Estimated by a model fitted to DFT

{"compound": "PdGe (111)/Nd (0001) stack", "method": "estimated r²SCAN+rVV10", "work of separation per unit area [J/m²]": 2.9}
{"compound": "PdSb2 (111)/Mg (0001) stack", "method": "estimated r²SCAN+rVV10", "work of separation per unit area [J/m²]": 1.9}
{"compound": "Pd4S (100)/Ta3N5 (001) stack", "method": "estimated r²SCAN+rVV10", "remark": "this method failed a lab check: work of separation", "work of separation per unit area [J/m²]": 2.4}
{"compound": "Pm-3m ScPt3(111) on Fm-3m ZrO2(111)", "method": "estimated r²SCAN+rVV10", "remark": "this method failed a lab check: work of separation", "work of separation per unit area [J/m²]": 1.5}
{"compound": "Pm-3m FeNi3(111) on P4/nmm ZrS(001)", "method": "estimated r²SCAN+rVV10", "work of separation per unit area [J/m²]": 1.9}
{"compound": "SrRuO3 (010)/AlInP2 (001) [zincblende (100)] stack", "method": "estimated r²SCAN+rVV10", "remark": "this method failed a lab check: work of separation", "work of separation per unit area [J/m²]": 2}
{"compound": "P-6m2 ZrTe(10-10) on P21/c Ca3WO6(010)", "method": "estimated r²SCAN+rVV10", "remark": "this method failed a lab check: work of separation", "work of separation per unit area [J/m²]": 0.3}
{"compound": "P3121 IrGe4(0001) on Cmcm DyCl3(001)", "method": "estimated r²SCAN+rVV10", "remark": "this method failed a lab check: work of separation", "work of separation per unit area [J/m²]": 0.4}
{"compound": "SrPd2 (100)/CoSi (100) stack", "method": "estimated r²SCAN+rVV10", "work of separation per unit area [J/m²]": 2.5}
{"compound": "Ti5Te4 (110)/NbGa3 (101) stack", "method": "estimated r²SCAN+rVV10", "work of separation per unit area [J/m²]": 1.3}
{"compound": "CuAu3 (110)/perovskite CaSnO3 (001) stack", "method": "estimated r²SCAN+rVV10", "remark": "this method failed a lab check: work of separation", "work of separation per unit area [J/m²]": 1.7}
{"compound": "I41md NbAs(001) on P4/mbm V3B2(110)", "method": "estimated r²SCAN+rVV10", "work of separation per unit area [J/m²]": 4.7}
{"compound": "NiAl (110) on top of IrO2 (110)", "method": "estimated r²SCAN+rVV10", "remark": "this method has passed no lab check, and failed one on pairs that react", "interface separation energy [J/m²]": 3.1}
{"compound": "NdScO3 (100)/PtP2 (110) stack", "method": "estimated r²SCAN+rVV10", "work of separation per unit area [J/m²]": 1.5}
{"compound": "Yb (111)/MoP (10-11) stack", "method": "estimated r²SCAN+rVV10", "work of separation per unit area [J/m²]": 2.7}
{"compound": "ThGe (100)/YCuO2 (11-22) stack", "method": "estimated r²SCAN+rVV10", "remark": "this method failed a lab check: work of separation", "work of separation per unit area [J/m²]": 1.5}
{"compound": "YB6 (111)/La2GeI2 (0001) stack", "method": "estimated r²SCAN+rVV10", "remark": "this method failed a lab check: work of separation", "work of separation per unit area [J/m²]": 0.3}
{"compound": "HfSe2 (0001)/BP (100) stack", "method": "estimated r²SCAN+rVV10", "work of separation per unit area [J/m²]": 0.2}
{"compound": "Cu (111) on top of Zr-terminated Zr2SnC (0001)", "method": "estimated r²SCAN+rVV10", "remark": "this method has passed no lab check, and failed one on pairs that react", "interface separation energy [J/m²]": 3.8}
{"compound": "SrAg5 (10-10)/CaGa4O7 (100) stack", "method": "estimated r²SCAN+rVV10", "remark": "this method failed a lab check: work of separation", "work of separation per unit area [J/m²]": 2.2}
{"compound": "SrTiO3 (100)/ScF3 (110) stack", "method": "estimated r²SCAN+rVV10", "work of separation per unit area [J/m²]": 1}
{"compound": "Re (0001)/CoGe (100) stack", "method": "estimated r²SCAN+rVV10", "work of separation per unit area [J/m²]": 4.1}
{"compound": "Cr2AlC (0001)/TiAl (101) stack", "method": "estimated r²SCAN+rVV10", "work of separation per unit area [J/m²]": 5.3}
{"compound": "GaAs (111)A/SrUO4 (01-12) stack", "method": "estimated r²SCAN+rVV10", "work of separation per unit area [J/m²]": 1.3}
{"compound": "Pd13Te3 (100)/DyNiSb (100) stack", "method": "estimated r²SCAN+rVV10", "remark": "this method failed a lab check: work of separation", "work of separation per unit area [J/m²]": 2.8}
{"compound": "Ni(001) on NiSi(011) (MnP structure)", "method": "estimated r²SCAN+rVV10", "remark": "this method has passed no lab check, and failed one on pairs that react", "interface separation energy [J/m²]": 4.1}
{"compound": "ScAl3 (110)/c-BN (110) stack", "method": "estimated r²SCAN+rVV10", "remark": "this method failed a lab check: work of separation", "work of separation per unit area [J/m²]": 1.4}
{"compound": "Ti2N (110)/Bi (01-12) stack", "method": "estimated r²SCAN+rVV10", "work of separation per unit area [J/m²]": 2.9}
{"compound": "Pbam PbZrO3(001) on Cmcm BaZnOS(010)", "method": "estimated r²SCAN+rVV10", "work of separation per unit area [J/m²]": 0.7}
{"compound": "Bi2O3 (010)/Te (10-10) stack", "method": "estimated r²SCAN+rVV10", "work of separation per unit area [J/m²]": 0.2}
{"compound": "P-3m1 TiS2(0001) on Pbca PdS2(001)", "method": "estimated r²SCAN+rVV10", "work of separation per unit area [J/m²]": 0.3}
{"compound": "Mo3B2 (201)/Lu (0001) stack", "method": "estimated r²SCAN+rVV10", "work of separation per unit area [J/m²]": 3.9}